Estimated by a model fitted to DFT

At the ML-HSE06 hybrid DFT level, a nearest-neighbor P_Al–Nb_Al pair in α-Al2O3 shows a binding energy of the complex (Nb_Al^{×} + P_Al′ → (Nb_Al-P_Al)′, > 0 is attractive) of 1.59 eV.

At the ML-HSE06 hybrid DFT level, Zn on C's site next to interstitial H in 4H-SiC in P63mc (remark: shallow levels aren't counted) shows a charge-state transition level (-/0) referenced to the VBM of 1.2 eV.

At the ML-estimated HSE06 hybrid DFT level, a nearest-neighbor Si_Hf–P_O pair in baddeleyite-type HfO2 (remark: shallow levels aren't counted) shows a charge-state transition level (3+/5+) under the CBM of 3.79 eV.

According to estimated r2SCAN meta-GGA, Cr migration by the interstitial mechanism in Si in Fd-3m (diamond-cubic, charge -1) has a migration barrier of 0.77 eV.